Machine-learning estimates, not calculations

Within surrogate r2SCAN+rVV10, R-3m Pt3Te4(0001) on I41/a SrMoO4(112) (remark: this method failed a lab check: work of separation) is found to have a work of separation of 0.3 J/m².
Within surrogate r2SCAN+rVV10, a CsCl-type TbZn(111)/hexagonal Hf(0001) stack is found to have a work of separation of 2.9 J/m².
Within surrogate r2SCAN+rVV10, a rhombohedral BaGeF6(11-20)/SnSe(111) [Cmcm] stack is found to have a work of separation of 0.2 J/m².
an orthorhombic TaNi3(001)/fcc Ac(100) stack was studied in surrogate r2SCAN+rVV10, where its work of separation equals 3.3 J/m².
a TiO2(100) [P4_2/mnm]/PbFCl-type LaSF(001) stack was studied in surrogate r2SCAN+rVV10, where its work of separation equals 0.4 J/m².
Within surrogate r2SCAN+rVV10, a γ′-Cu3Al(021)/cubic CaSe(100) stack (remark: this method failed a lab check: work of separation) is found to have a work of separation of 1.1 J/m².
a Pu2C3-type Y2C3(100)/tetragonal LiOH(001) stack was studied in surrogate r2SCAN+rVV10 (remark: this method failed a lab check: work of separation), where its work of separation equals 1.1 J/m².
a hexagonal WC(11-20)/monoclinic AlGa3N4(010) [wurtzite (11-20)] stack was studied in surrogate r2SCAN+rVV10 (remark: this method failed a lab check: work of separation), where its work of separation equals 2.9 J/m².
a cubic BaNbO3(110)/tetragonal NbAs(001) stack was studied in surrogate r2SCAN+rVV10, where its work of separation equals 2.5 J/m².
Au(111) on TiAl-ended Ti3AlC(111) (antiperovskite structure) was studied in surrogate r2SCAN+rVV10 (remark: this method has passed no lab check, and failed one on pairs that react), where its work of separation equals 3.5 J/m².
an orthorhombic BaTiO3(100)/trigonal MgAl2C2(0001) stack was studied in surrogate r2SCAN+rVV10, where its work of separation equals 2.2 J/m².
Within surrogate r2SCAN+rVV10, R-3m Bi(01-12) on P4/mmm MnPt(101) is found to have a work of separation of 1.8 J/m².
the Rh(001)/Mo-terminated Mo2B(001) interface was studied in surrogate r2SCAN+rVV10 (remark: this method has passed no lab check, and failed one on pairs that react), where its work of separation equals 6.1 J/m².
Fm-3m Ni(110) on I-42d CuGaTe2(110) was studied in surrogate r2SCAN+rVV10 (remark: this method failed a lab check: work of separation), where its work of separation equals 2.5 J/m².
R-3m Bi(0001) on Fd-3m Si(110) was studied in surrogate r2SCAN+rVV10 (remark: this method failed a lab check: work of separation), where its work of separation equals 1 J/m².
an orthorhombic V3B4(110)/tetragonal FePd(001) stack was studied in surrogate r2SCAN+rVV10, where its work of separation equals 5.3 J/m².
Within surrogate r2SCAN+rVV10, a hexagonal TaB2(0001)/rhombohedral PtTe(0001) stack is found to have a work of separation of 2.3 J/m².
a face-centered cubic Ni(111)/tetragonal Cu2ZnSiTe4(110) stack was studied in surrogate r2SCAN+rVV10 (remark: this method failed a lab check: work of separation), where its work of separation equals 1.2 J/m².
Within surrogate r2SCAN+rVV10, F-43m GaN(100) on Pmn21 Te2SO7(010) is found to have a work of separation of 0.7 J/m².
a hexagonal ZrB2(11-20)/tetragonal SrMoO4(112) stack was studied in surrogate r2SCAN+rVV10 (remark: this method failed a lab check: work of separation), where its work of separation equals 1.8 J/m².
a B2 TiRe(111)/cubic PdCu3(100) stack was studied in surrogate r2SCAN+rVV10, where its work of separation equals 4 J/m².
Within surrogate r2SCAN+rVV10, Pm-3m TmIn3(100) on P212121 BaGeO3(001) (remark: this method failed a lab check: work of separation) is found to have a work of separation of 1 J/m².
Fd-3m LaPt2(111) on Pm-3n V3Ge(100) was studied in surrogate r2SCAN+rVV10, where its work of separation equals 3.4 J/m².
Fm-3m Au(111) on P6322 Ni3N(0001) was studied in surrogate r2SCAN+rVV10, where its work of separation equals 3.4 J/m².